Task: estimate the ML-PBEsol with spin–orbit coupling result for CuGeAsTe (R3m).
Answer: phonon-limited resistivity at 300 K 50 μΩ cm

Q: What does ML-r2SCAN meta-GGA give for Ta8ZnPtC6 (Pm)?
A: The phonon-limited resistivity at 300 K is 50 μΩ cm.

Q: What does ML-r2SCAN meta-GGA give for intermetallic HfNiMoZn (F4̄3m)?
A: The phonon-limited resistivity at 300 K is 52 μΩ cm.

Task: estimate the ML-r2SCAN meta-GGA result for zirconium manganese tungsten nitride (Zr₉MnWN₁₁) (P6₃mc).
Answer: phonon-limited resistivity at 300 K 89 μΩ cm

Q: What does ML-r2SCAN meta-GGA give for YRhAu2 (I-4m2)?
A: The phonon-limited resistivity at 300 K is 12.6 μΩ cm.

Task: estimate the ML-r2SCAN meta-GGA result for molybdenum nitride (Mo₂N) (Pmmn).
Answer: phonon-limited resistivity at 300 K 24.6 μΩ cm

Q: What does ML-r2SCAN meta-GGA give for Al3 Si1 Te2 (P2)?
A: The phonon-limited resistivity at 300 K is 41.5 μΩ cm.

Q: What does ML-r2SCAN meta-GGA give for intermetallic CaZnGa₂ (Fm3̄m)?
A: The phonon-limited resistivity at 300 K is 20.4 μΩ cm.

Q: What does ML-r2SCAN meta-GGA give for Th2RhBi2 (I4/mmm)?
A: The phonon-limited resistivity at 300 K is 54 μΩ cm.

Q: What does ML-r2SCAN meta-GGA give for ZrV15P64 (C2)?
A: The phonon-limited resistivity at 300 K is 160 μΩ cm.

Task: estimate the ML-r2SCAN meta-GGA result for palladium oxide (PdO₂) (Pa3̄).
Answer: phonon-limited resistivity at 300 K 28.6 μΩ cm

Q: What does ML-r2SCAN meta-GGA give for scandium titanium nitride (Sc₃TiN₄) (Cm)?
A: The phonon-limited resistivity at 300 K is 23.1 μΩ cm.

Q: What does ML-DFT (PBEsol) give for Th3C4Sb (I-42m)?
A: The phonon-limited resistivity at 300 K is 72 μΩ cm.

Q: What does ML-r2SCAN meta-GGA give for intermetallic NbW₃Mo₄ (Pmmm)?
A: The phonon-limited resistivity at 300 K is 5.0 μΩ cm.

Task: estimate the ML-r2SCAN meta-GGA result for CaNiSi2 (Cmcm).
Answer: phonon-limited resistivity at 300 K 18.9 μΩ cm

Task: estimate the ML-r2SCAN meta-GGA result for Mg3Mn18Sb8As4 (R3).
Answer: phonon-limited resistivity at 300 K 148 μΩ cm

Task: estimate the ML-DFT (PBEsol) result for intermetallic ZrMn₂ (P6/mmm).
Answer: phonon-limited resistivity at 300 K 81 μΩ cm

Task: estimate the ML-DFT (PBEsol) result for Ba12TaMoN3 (P-6m2).
Answer: phonon-limited resistivity at 300 K 94 μΩ cm

Q: What does ML-r2SCAN meta-GGA give for gadolinium gallium hydride (GdGa₂H₂) (P6/mmm)?
A: The phonon-limited resistivity at 300 K is 29.6 μΩ cm.

Task: estimate the ML-DFT (PBEsol) result for intermetallic NbZn₂Hf (P4/mmm).
Answer: phonon-limited resistivity at 300 K 17.3 μΩ cm

Task: estimate the ML-DFT (PBEsol) result for CaRhSi (P21/c).
Answer: phonon-limited resistivity at 300 K 74 μΩ cm

Task: estimate the ML-r2SCAN meta-GGA result for SrYZr2 (C2221).
Answer: phonon-limited resistivity at 300 K 112 μΩ cm

Q: What does ML-r2SCAN meta-GGA give for LaNi2Rh3 (P6/mmm)?
A: The phonon-limited resistivity at 300 K is 25.8 μΩ cm.

Task: estimate the ML-r2SCAN meta-GGA result for Mg5NiPt6 (Immm).
Answer: phonon-limited resistivity at 300 K 8.7 μΩ cm

Task: estimate the ML-r2SCAN meta-GGA result for magnesium hafnium carbide (MgHf₃C₂) (P6₃/mmc).
Answer: phonon-limited resistivity at 300 K 33.5 μΩ cm

Q: What does ML-DFT (PBEsol) give for intermetallic ScPd₂La (Ima2)?
A: The phonon-limited resistivity at 300 K is 47 μΩ cm.

Task: estimate the ML-DFT (PBEsol) result for Dy6 Fe3 Ni2 Pd1 Sn1 (P2₁/c).
Answer: phonon-limited resistivity at 300 K 121 μΩ cm

Q: What does ML-r2SCAN meta-GGA give for lanthanum gallium silicide (La₃GaSi) (P2₁/m)?
A: The phonon-limited resistivity at 300 K is 194 μΩ cm.

Q: What does ML-r2SCAN meta-GGA give for Ca8 Ge1 Mg7 Si8 (R3m)?
A: The phonon-limited resistivity at 300 K is 78 μΩ cm.

Task: estimate the ML-PBEsol with spin–orbit coupling result for yttrium hafnium antimonide (YHf₂Sb₃) (P3̄m1).
Answer: phonon-limited resistivity at 300 K 28.6 μΩ cm

Q: What does ML-r2SCAN meta-GGA give for Ca7NiB4Rh2C8 (P63/mmc)?
A: The phonon-limited resistivity at 300 K is 47 μΩ cm.

Q: What does ML-r2SCAN meta-GGA give for La8N7 (Cm)?
A: The phonon-limited resistivity at 300 K is 112 μΩ cm.